| compound | symmetry | method | result |
|---|---|---|---|
| Al2(MoO4)3 | R-3 | ML-r2SCAN+U | vibrational free energy F$_{vib}$ at T = 600 K -28 meV per atom |
| Ag6MgF8 | Cm | ML-r2SCAN | Fröhlich polaron constant α of conduction electrons 3.09 |
| Cs$_4$ZrSe$_4$ | I-42m | ML-r2SCAN+rVV10 | valence-band density-of-states effective mass 6.6 m_e |
| C$_2$H$_8$N$_2$S$_2$F$_2$ | Pbca | ML-r2SCAN+rVV10 shifted to the HSE06 gap | Abbe no. 36.5 |
| Hf5Mg2Zn7Sn2 | P4/mmm | ML-r2SCAN | density of states at the Fermi level 0.351 per eV per atom |
| Ba$_2$CaFe$_2$O$_6$ | I4/mmm | ML-r2SCAN+U and HSE06 | wavenumber of the most intense infrared band 278 1/cm |
| C$_9$H$_{21}$O$_4$P | P6$_3$ | ML-r2SCAN+rVV10 shifted to the HSE06 gap | estimated absorption threshold measured from the band-gap energy 0.233 eV |
| Cu$_4$Ag$_{28}$Sn$_7$Rh | Cccm | ML-r2SCAN | reflectance at a wavelength of 633 nm 75.0 % |